| Crystal | Space group | System | Method | Defect formation energy [eV] |
|---|---|---|---|---|
| BaZnGeSe<sub>4</sub> | No. 40 | neutral Zn vacancy defect (Vac<sub>Zn</sub>), Zn-rich | ML-r²SCAN+rVV10 | 3.4 |
| HoZr2C3 | C2/m | neutral C vacancy, C-rich | ML-r²SCAN | -0.1 |
| ScGeS | No. 129 | neutral Sc vacancy defect (Vac<sub>Sc</sub>), Sc-rich | ML-r²SCAN | 5.0 |
| In<sub>2</sub>AlSb<sub>3</sub> | No. 119 | neutral Al vacancy defect (Vac<sub>Al</sub>), Al-rich | ML-r²SCAN+rVV10 | 2.6 |
| La<sub>2</sub>ZnGa<sub>3</sub> | No. 69 | neutral Zn vacancy defect (Vac<sub>Zn</sub>), Zn-rich | ML-r²SCAN | 1.5 |
| InGe<sub>2</sub>Hg<sub>3</sub> | No. 71 | neutral Hg vacancy defect (Vac<sub>Hg</sub>), Hg-rich | ML-r²SCAN+rVV10 | 0.4 |
| MgTi<sub>2</sub>N<sub>2</sub> | No. 164 | neutral N vacancy defect (Vac<sub>N</sub>), N-rich | ML-r²SCAN | 4.1 |
| ZnO | P63mc | neutral Zn vacancy, Zn-rich | ML-r²SCAN | 6.2 |
| CuCdTa<sub>2</sub>O<sub>7</sub> | No. 74 | neutral O vacancy defect (Vac<sub>O</sub>), O-rich | ML-HSE06 | 3.1 |
| BaSe<sub>3</sub> | No. 113 | neutral Se vacancy defect (Vac<sub>Se</sub>), Se-rich | ML-r²SCAN+rVV10 | 1.0 |
| CsAgPSe<sub>3</sub> | No. 14 | neutral Cs vacancy defect (Vac<sub>Cs</sub>), Cs-rich | ML-r²SCAN | 4.1 |
| W2RhIn8 | P4/mmm | neutral W vacancy, W-rich | ML-r²SCAN | -0.3 |
| Y3MoN5 | P-1 | neutral N vacancy, N-rich | ML-r²SCAN | 2.5 |
| Ru<sub>2</sub>Al<sub>3</sub>Si | No. 227 | neutral Si vacancy defect (Vac<sub>Si</sub>), Si-rich | ML-r²SCAN | 1.8 |
| In<sub>2</sub>SnSe | No. 160 | neutral Se vacancy defect (Vac<sub>Se</sub>), Se-rich | ML-r²SCAN | 2.4 |
| NbVO<sub>5</sub> | No. 137 | neutral O vacancy defect (Va<sub>O</sub>), O-rich | ML-HSE06 | 3.3 |
| Ca32Sb20Br3Cl | R3c | neutral Ca vacancy, Ca-rich | ML-r²SCAN+rVV10 | 1.9 |
| Si6DyO7 | R-3 | neutral O vacancy, O-rich | ML-r²SCAN+rVV10 | 5.6 |
| ordered In<sub>0.125</sub>Ga<sub>0.875</sub>P | No. 216 | neutral Ga vacancy defect (Vac<sub>Ga</sub>), Ga-rich | ML-r²SCAN | 4.6 |
| Na<sub>2</sub>GeO<sub>3</sub> | No. 144 | neutral Na vacancy defect (Vac<sub>Na</sub>), Na-rich | ML-r²SCAN | 4.7 |
| KLaGeSe<sub>4</sub> | No. 4 | neutral Se vacancy defect (Vac<sub>Se</sub>), Se-rich | ML-r²SCAN+rVV10 | 1.6 |
| InNbO4 | Pbcn | neutral O vacancy, O-rich | ML-r²SCAN | 4.8 |
| Be<sub>8</sub>BC<sub>2</sub>N | No. 123 | neutral N vacancy defect (Vac<sub>N</sub>), N-rich | ML-r²SCAN | 4.9 |
| AuZnGa<sub>4</sub> | No. 16 | neutral Zn vacancy defect (Vac<sub>Zn</sub>), Zn-rich | ML-r²SCAN | 0.3 |